film of Os₃Sr on a-Al₂O₃
functional: ML-r2SCAN meta-GGA
remark: a learned potential made the glass; this method failed a lab check
effective work function: 3.30 eV